Estimates from a network trained on simulations for materials that may not exist (not calculations):

| compound | symmetry | system | method | remark | result |
|---|---|---|---|---|---|
| amorphous Ta70La15Zn9Fe6 oxide | - | - | ML-r2SCAN+rVV10 | a learned potential made the glass | density 7.37 g/cm³ |
| CdK$_{2}$SiO$_{4}$ | Pnma, #62 | - | ML-DFT-r2SCAN | - | hole mass 5.1 m_e |
| Pm2Cu3Pd5Au5 | R-3m | - | ML-DFT-r2SCAN | - | shear modulus 40.3 GPa |
| a-Si$_{19.6}$Ta$_{8.5}$Al$_{4.6}$O$_{67.3}$ | - | - | ML-r2SCAN with HSE06's shift | a learned potential made the glass; this method failed a lab check | predicted Tauc gap 5.19 eV |
| Sn$_{5}$AuSb$_{4}$ | I4/mmm, #139 | (110) surface | ML-r2SCAN+rVV10 | - | surface energy 0.55 J/m² |
| AlCo on an a-ZrO$_{2}$ substrate, with 7 O/nm² at the interface | - | - | ML-DFT-r2SCAN | a learned potential made the glass | unrelaxed work of separation 3.41 J/m² |
| SnCoPt$_{2}$ | I4/mmm, #139 | - | ML-DFT-r2SCAN | - | energy of formation -0.27 eV per atom |
| Gd$_{2}$GeB$_{2}$O$_{8}$ | P2$_{1}$/c, #14 | - | ML-HSE06, on the structure from r2SCAN+U | - | electronic permittivity 3.42 |
| Zn$_{15}$SrS$_{16}$ | Pm, #6 | - | ML-r2SCAN and r2SCAN+rVV10 | - | static permittivity 9.2 |
| BeB$_{2}$C$_{2}$ | Pmmn, #59 | (011) surface, from the bulk band edges | ML-DFT-HSE06 | - | ionization potential 5.54 eV |
| Al4CuAg | P4/mmm | - | ML-DFT-r2SCAN | - | plasma frequency 6.41 eV |
| Ga$_{2}$Pt$_{3}$Ca | P6/mmm, #191 | - | ML-DFT-r2SCAN | - | predicted band gap 0.00 eV |
| Cr$_{8}$Y$_{7}$O$_{24}$ | Pm, #6 | - | ML-r2SCAN+U | - | plasma frequency 0.57 eV |
| WSn | P213 | (110) surface | ML-DFT-r2SCAN | - | work function 4.56 eV |
| Ca2MnSe3 | P42/m | - | ML-r2SCAN+rVV10 and PBEsol+U | - | electronic permittivity 6.15 |
| a-Si$_{18.3}$Ti$_{9}$Zr$_{6}$O$_{66.7}$ | - | - | ML-r2SCAN+rVV10 | a learned potential made the glass | density 3.09 g/cm³ |
| W$_{2}$Ba$_{3}$O$_{9}$ | R$\bar{3}$c, #167 | Sb atom occupying a W lattice site (Sb$_{W}$), growth conditions most conducive to defect formation | ML-r2SCAN with HSE06 band edges | further charges may be stable | formation energy with Fermi level in mid gap 0.34 eV |
| Zn5Ta4O15 | P-3c1 | - | ML-DFT-HSE06 | - | electronic permittivity 4.42 |
| LaOI bilayer | - | - | ML-r2SCAN+rVV10 | this method failed a lab check | work of separation 0.257 J/m² |
| SnLi$_{2}$Se$_{3}$ | C2/c, #15 | - | ML-DFT-HSE06 | - | electronic permittivity 7.55 |
| Ti$_{3}$Pt$_{5}$/Si(111) Schottky junction | - | - | ML-r2SCAN with HSE06 band edges | this method failed a lab check | electron barrier 0.61 eV |
| strontium plumbate | I4/mcm, #140 | (101) surface | an ML model of the study of adsorption in HSE06 (starting from r2SCAN's structures) | - | adsorption energy of S by HSE06 0.07 eV |
| Ta$_{3}$Re on an a-ZrO$_{2}$ substrate, with 2 O/nm² at the interface | - | - | ML-DFT-r2SCAN | a learned potential made the glass | unrelaxed work of separation 3.82 J/m² |
| N-terminated ε-Fe2N-structured Ta$_{2}$N(11$\bar{2}$1)/Ni(001) interface | - | - | ML-r2SCAN+rVV10 | this method failed a lab check | work of separation 3.36 J/m² |
| Sn$_{2}$Ta$_{8}$C$_{7}$ | P$\bar{3}$m1, #164 | (01$\bar{1}$4) surface | ML-DFT-PBEsol | - | work function 3.75 eV |
| Zn$_{17}$ZrCa | R3m, #160 | (10$\bar{1}$4) surface | ML-DFT-r2SCAN | - | surface energy 1.23 J/m² |
| Pd$_{28}$Cu$_{2}$ScSr | Pbcm, #57 | - | ML-DFT-r2SCAN | - | resistivity at 300 K 23.5 μΩ cm |
| ordered MgNbCo$_{5}$Si$_{0.5}$Ge$_{1.5}$ | Pmc2$_{1}$, #26 | (011) surface | ML-DFT-r2SCAN | - | surface energy 2.00 J/m² |
| Au$_{3}$PtNi$_{9}$ThY$_{2}$ | C2, #5 | - | ML-DFT-r2SCAN | - | energy of formation -0.43 eV per atom |
| Ni$_{2}$YSb$_{2}$C | I4/mmm, #139 | neutral Y-site vacancy (V$_{Y}$), in the yttrium-rich limit | ML-DFT-r2SCAN | - | defect formation energy 3.50 eV |
| amorphous antimony-tellurium-sulfur (14 at.% Sb, 56 at.% Te and 30 at.% S) | - | - | ML-r2SCAN+D3 | a learned potential made the glass | formation energy 0.02 eV/atom |
| Mg$_{5}$Ca$_{4}$P$_{6}$O$_{24}$ | I4$_{1}$22, #98 | (101) surface | ML-DFT-r2SCAN | - | surface energy 1.12 J/m² |